# Surrogate-model predictions for materials that may not exist

Calculations on a Si dopant on a Na site (SiNa) in rhombohedral NaSn₃SbTe₅ (R3m, no. 160) (in the growth that favours it most) with ML-r²SCAN+rVV10 with HSE06 band edges (remark: further charges may be stable) yield a formation energy for E_F in the middle of the band gap of 1.06 eV.

Calculations on a C dopant on a N site (CN) in tetragonal aluminium nitride (AlN) (P4₂/mnm, no. 136) (in the growth that favours it most) with ML-r²SCAN with HSE06 band edges (remark: further charges may be stable) yield a formation energy for E_F in the middle of the band gap of 1.56 eV.

Calculations on Na on Hg's site in RaHgO2 (P3121) (in the growth that favours it most) with ML-r²SCAN with HSE06 band edges (remark: further charges may be stable) yield a formation energy for E_F in the middle of the band gap of 0.75 eV.

Calculations on Se on La's site in La2OSe2 (Cmc21) (in the growth that favours it most) with ML-r²SCAN with HSE06 band edges (remark: further charges may be stable) yield a formation energy for E_F in the middle of the band gap of 2.48 eV.

With ML-r²SCAN+rVV10 with HSE06 band edges, we obtain for a Ba-on-Ca antisite defect (BaCa) in monoclinic barium calcium aluminum arsenide (Ba₂CaAl₂As₄) (C2/m, no. 12) (in the growth that favours it most) (remark: further charges may be stable) a formation energy for E_F in the middle of the band gap of 0.77 eV.

With ML-r²SCAN with HSE06 band edges, we obtain for a Br dopant on an O site (BrO) in rhombohedral barium indium niobium oxide (BaInNbO₅) (R3̄m, no. 166) (in the growth that favours it most) (remark: further charges may be stable) a formation energy for E_F in the middle of the band gap of 1.31 eV.

With an ML model of the study of a defect (r²SCAN, against HSE06's band edges), we obtain for an Ag-on-Ta antisite defect (AgTa) in rhombohedral silver tantalum niobium oxide (Ag₂TaNbO₆) (R3, no. 146) (remark: further charges may be stable) a defect formation energy for a midgap Fermi level, minimized over the allowed atomic chemical potentials of 1.69 eV.

With ML-r²SCAN+rVV10 with HSE06 band edges, we obtain for an Y dopant on a Hf site (YHf) in monoclinic Hf₂TeS₆ (C2/m, no. 12) (in the growth that favours it most) (remark: further charges may be stable) a formation energy for E_F in the middle of the band gap of 0.41 eV.